Estimates for ideal, clean interfaces

{"formula": "ScNi2 (111) grown on V3B2 (100)", "xc": "ML-predicted r²SCAN+rVV10", "work per unit area to separate the interface into two free surfaces [J/m^2]": 4.94}
{"formula": "AcH2 (111) grown on SiO2 (001) [P41212]", "xc": "ML-predicted r²SCAN+rVV10", "remark": "this method failed a lab check: work of separation", "work per unit area to separate the interface into two free surfaces [J/m^2]": 2.3}
{"formula": "GaSb (111)A grown on MgI2 (0001)", "xc": "ML-predicted r²SCAN+rVV10", "work per unit area to separate the interface into two free surfaces [J/m^2]": 0.2}
{"formula": "Fm-3m InTe(100) on Pm-3m Ca3SnO(100)", "xc": "ML-predicted r²SCAN+rVV10", "remark": "this method failed a lab check: work of separation", "work per unit area to separate the interface into two free surfaces [J/m^2]": 0.84}
{"formula": "P6/mmm YSi2(10-10) on R-3m Ti5Al2C3(0001)", "xc": "ML-predicted r²SCAN+rVV10", "work per unit area to separate the interface into two free surfaces [J/m^2]": 3.57}
{"formula": "RuAl (100) grown on Mo3B2 (100)", "xc": "ML-predicted r²SCAN+rVV10", "work per unit area to separate the interface into two free surfaces [J/m^2]": 5.72}
{"formula": "Ni3N (11-21) grown on MgAu (110)", "xc": "ML-predicted r²SCAN+rVV10", "work per unit area to separate the interface into two free surfaces [J/m^2]": 2.78}
{"formula": "monoclinic ZrO2 (11-1) grown on InTaO4 (010)", "xc": "ML-predicted r²SCAN+rVV10", "work per unit area to separate the interface into two free surfaces [J/m^2]": 1.04}
{"formula": "CaGeN2 (001) grown on CaO (100)", "xc": "ML-predicted r²SCAN+rVV10", "work per unit area to separate the interface into two free surfaces [J/m^2]": 0.81}
{"formula": "Ru (10-10) grown on AgCuS (010)", "xc": "ML-predicted r²SCAN+rVV10", "remark": "this method failed a lab check: work of separation", "work per unit area to separate the interface into two free surfaces [J/m^2]": 2.85}
{"formula": "P63/mmc Re(0001) on P42/mnm GeO2(100)", "xc": "ML-predicted r²SCAN+rVV10", "remark": "this method failed a lab check: work of separation", "work per unit area to separate the interface into two free surfaces [J/m^2]": 1.75}
{"formula": "P63/mmc Er(0001) on P6/mmm SrPd5(11-21)", "xc": "ML-predicted r²SCAN+rVV10", "work per unit area to separate the interface into two free surfaces [J/m^2]": 3.9}